Values estimated by a neural network (not simulated directly).

Formula  Symmetry  Case  Theory  Result
RuRh4In5(211) slab  P4/mmm, No. 123  -  ML-r2SCAN  S adsorption energy (r2SCAN) -1.87 eV
Cu3AgP8(100) slab  P21/c, No. 14  -  an ML model of the study of adsorption in HSE06 (starting from r2SCAN+rVV10's structures)  hybrid-DFT (HSE06) adsorption energy for *O 0.52 eV
Y2NbO5(110) slab  Pnma, No. 62  -  ML-r2SCAN  F adsorption energy (r2SCAN) -2.87 eV
TiIrAl(100) slab  Pnma, No. 62  -  ML-r2SCAN  COOH adsorption energy (r2SCAN) -2.13 eV
MnPt5Si(001) slab  P4/mmm, No. 123  -  ML-RPBE  adsorption energy of CO calculated with the RPBE functional -1.11 eV
Tc2SbP(001) slab  P21/m, No. 11  -  ML-RPBE  RPBE ΔE_ads(*C) 2.39 eV
Cu4GeAl(001) slab  Pmmn, No. 59  -  an ML model of the study of adsorption in HSE06 (starting from r2SCAN's structures)  ΔE_ads(CO) at the HSE06 level -0.46 eV
GaIr2O6  P42/mnm  (211) surface  an ML model of the study of adsorption in HSE06 (starting from r2SCAN's structures)  hybrid-DFT (HSE06) adsorption energy for *H -1.77 eV